Estimates from a network trained on simulations for materials that may not exist (not first-principles results).

ML-r²SCAN run on BaCaLa2Rh (P4/mmm) finished: bulk modulus = 29.4 GPa
ML-r2SCAN+rVV10 run on Au2InAsSe4 (P1) finished: bulk modulus = 23.2 GPa